README: all listed values are machine-learned estimates of what the stated method would give and should not be cited as calculations or measurements. Some random noise has been added.

What does surrogate DFT-HSE06 give for the complex binding energy for neutral pair from neutral constituents (energy cost of separating the pair) of Mg on Ge's site next to Zn on Ge's site in zinc-blende SiGe (F-43m, an ordered alloy)? 0.8 eV.
Note on Na on Ge's site next to interstitial Fe in diamond-cubic Ge (Fd-3m): pairing energy (neutral pair from neutral constituents, > 0 is attractive) with surrogate DFT-HSE06 is about 2.3 eV.
Property: binding energy (positive if they attract) (between neutral defects); system: a defect pair of a substitutional barium impurity and a substitutional sulfur impurity in diamond cubic Si (Fd-3m); surrogate DFT-HSE06 value: 2.9 eV.
Surrogate DFT-r2SCAN puts the interface segregation energy (lowest-energy interface site minus semiconductor bulk site) for an interstitial Pd atom sitting between the HfGe (FeB type) film and the Si (001) surface (remark: an idealized interface) at -1.8 eV.
